Predictions of a model fitted to DFT for known or invented materials (not first-principles results)

Q: What does ML-r2SCAN give for Ba in Al at 550 K?
A: The GB segregation free energy is -2.25 eV.

Task: estimate the ML-r2SCAN result for a solid solution of hydrogen in rhodium at a temperature of 400 K.
Answer: GB segregation free energy -0.41 eV

Q: What does ML-r2SCAN give for a solid solution of beryllium in gold at a temperature of 750 K?
A: The GB segregation free energy is -0.52 eV.

Q: What does ML-r2SCAN give for a solid solution of hydrogen in ruthenium at a temperature of 700 K?
A: The GB segregation free energy is -0.49 eV.